{"compound": "Mg2NiH5", "space_group": "P4/nmm, tetragonal", "method": "ML-r²SCAN", "vibrational free energy (200 K) [meV/atom]": 137}
{"compound": "BaTa12Zn2Fe3O36", "space_group": "P3, trigonal", "method": "ML-r2SCAN+U", "vibrational free energy (200 K) [meV/atom]": 54}
{"compound": "Sr4AuGa", "space_group": "P4/mmm, tetragonal", "method": "ML-r²SCAN", "vibrational free energy (200 K) [meV/atom]": -30}
{"compound": "Ba4AlRe3O12", "space_group": "C2/m", "method": "ML-r²SCAN", "vibrational free energy (200 K) [meV/atom]": 46}
{"compound": "Hf3As4", "space_group": "Immm", "method": "ML-r²SCAN", "vibrational free energy (200 K) [meV/atom]": 1}
{"compound": "Na2PdO3", "space_group": "Fddd, orthorhombic", "method": "ML-r²SCAN", "vibrational free energy (200 K) [meV/atom]": 55}
{"compound": "Zn3PtFe8O16", "space_group": "P-4m2", "method": "ML-r2SCAN+U", "vibrational free energy (200 K) [meV/atom]": 55}
{"compound": "AlBrF6", "space_group": "R-3", "method": "ML-r2SCAN+U", "vibrational free energy (200 K) [meV/atom]": 46}
{"compound": "TlAs3O8", "space_group": "P-3, trigonal", "method": "ML-r²SCAN", "vibrational free energy (200 K) [meV/atom]": 59}
{"compound": "Ga2Sn2O7", "space_group": "Fd-3m", "method": "ML-r²SCAN", "vibrational free energy (200 K) [meV/atom]": 58}
{"compound": "Sr3Mn2Cu2P4", "space_group": "P-3m1, trigonal", "method": "ML-r²SCAN", "vibrational free energy (200 K) [meV/atom]": 12}
{"compound": "BaCaBeSb2", "space_group": "R-3m, rhombohedral", "method": "ML-r2SCAN+rVV10", "vibrational free energy (200 K) [meV/atom]": -1}
{"compound": "Ba4CoMn2O9", "space_group": "P1", "method": "ML-r2SCAN+U", "vibrational free energy (200 K) [meV/atom]": 40}
{"compound": "Ga2Ge4O11", "space_group": "P-1", "method": "ML-r2SCAN+rVV10", "vibrational free energy (200 K) [meV/atom]": 68}
{"compound": "Ba3Sr4CaGe4O12", "space_group": "C2/m", "method": "ML-r²SCAN", "vibrational free energy (200 K) [meV/atom]": 29}
{"compound": "ScP5", "space_group": "P21/m", "method": "ML-r²SCAN", "vibrational free energy (200 K) [meV/atom]": 42}